Estimated by a model fitted to DFT

## rock-salt magnesia, substitutional lutetium on the magnesium site complexed with substitutional boron on the magnesium site
ML-predicted HSE06 results
binding energy (positive if they attract) (B_Mg(0) + Lu_Mg(+1) → B_Mg–Lu_Mg(+1)): 0.47 eV

## monoclinic HfO2 (P21/c), P on Hf's site next to a vacancy of O
estimated HSE06 results
binding energy (positive if they attract) (P_Hf(-3) + v_O(-1) → P_Hf–v_O(-4)): 1.53 eV